Estimates from a network trained on simulations for materials that may not exist (not calculations):

| Formula | Space group | Case | Theory | Result |
|---|---|---|---|---|
| Ta7W | Cmmm | - | ML-r2SCAN | unscreened Drude ħω_p 7.3 eV |
| intermetallic Sr<sub>2</sub>Mg<sub>4</sub>Sn<sub>3</sub>Bi | P-4m2 | - | ML-r2SCAN | ρ 4.8 g/cm³ |
| intermetallic Sc<sub>6</sub>TaAl<sub>11</sub> | Cmmm | - | ML-r2SCAN | figure of merit ρλ along the optimal transport axis 18 ×10⁻¹⁶ Ω m² |
| GeTi2F12 | Pnnm | at 300 K | ML-r²SCAN+rVV10 | c-axis lattice thermal conductivity 1.7 W/m-K |
| Ga<sub>2</sub>As<sub>2</sub>Pb<sub>3</sub>Au<sub>2</sub>O<sub>13</sub> | Cmc2<sub>1</sub> | - | ML-r²SCAN with spin–orbit coupling | r2SCAN+SOC band gap 1.8 eV |
| ZrW<sub>2</sub>O<sub>8</sub> (zirconium tungsten oxide) | P-3m1 | - | ML-r²SCAN+rVV10 and r²SCAN | e⁻ polaron eff. mass 1.6 m₀ |
| intermetallic YRh<sub>4</sub>Zn<sub>2</sub>Mg | P4/nmm | - | ML-r2SCAN | density of states at the Fermi energy including spin-orbit interaction 0.45 per eV per atom |
| Ti<sub>4</sub>CTe<sub>5</sub> | C2/m | - | ML-r2SCAN | cohesive energy per atom 4.5 eV per atom |
| Ta2VCoIrW | P3m1 | - | ML-r2SCAN | transport spin polarization P<sub>t</sub> -2 % |
| Sr5AgAu2 | I4/mcm | - | ML-r2SCAN | unscreened Drude ħω_p 2.4 eV |
| Na<sub>3</sub>NiAl<sub>4</sub>O<sub>8</sub> (sodium nickel aluminum oxide) | P1 | - | ML-r2SCAN | net spin moment 0.05 μB/atom |
| GaZr<sub>2</sub>Te<sub>6</sub> (gallium zirconium telluride) | C2/m | - | ML-r²SCAN+D4 | DOS(E<sub>F</sub>) 0.33 per eV per atom |
| Y2Cu4IrSi3 | P-4m2 | - | ML-r2SCAN | Pugh ratio (K/G) 2.6 |
| RaMgH<sub>4</sub> (radium magnesium hydride) | Cmc2<sub>1</sub> | - | ML-r2SCAN | magnitude of the hydrostatic piezoelectric coefficient d<sub>h</sub> 6.1 pC/N |
| KLaSiS<sub>4</sub> | P2<sub>1</sub> | - | ML-HSE06 | α<sub>el</sub> 22 Å³ per formula unit |
| AlIn2Se4 | P4/nnc | - | ML-r²SCAN and r²SCAN+rVV10 | birefringence δ 0.05 |